Machine-learning estimates, not calculations

quartz-type GeO2, W_i in charge state +1 by estimated HSE06 → migration barrier 1.23 eV
GaN in P63mc, interstitial Fe diffusion, wurtzite, charge +3 by surrogate r2SCAN → energy barrier for diffusion (excluding formation) 1.51 eV